Formula, Space group, Functional, Plasma frequency [eV]
tetragonal Pd3Zr5, P4/mmm, ML-DFT-r2SCAN, 4.08
tetragonal RhNiScSi3, I4/mmm, ML-DFT-r2SCAN, 3.41
hexagonal AuNb2C, P63/mmc, ML-DFT-r2SCAN, 4.64
TaCrSi, P-62m, ML-DFT-r2SCAN, 1.98
monoclinic Zn3Cu12Si2Rh3, C2, ML-DFT-r2SCAN, 4.13
tetragonal HfLuSb, I4/mmm, ML-DFT-r2SCAN, 3.62
cubic Bi3In4P, P-43m, ML-r2SCAN+rVV10, 0.76
SrZnCu3Sb3As, P4mm, ML-r2SCAN+rVV10, 4.28
orthorhombic Zn5Rh6Sb, Immm, ML-DFT-r2SCAN, 5.14
hexagonal Ga3CoEr2, P63/mmc, ML-DFT-r2SCAN, 2.01
hexagonal Sc3Ti2Zr3, P63/mcm, ML-DFT-r2SCAN, 2.04
tetragonal Al2Ir2NiZnV2, P4/mmm, ML-DFT-r2SCAN, 3.06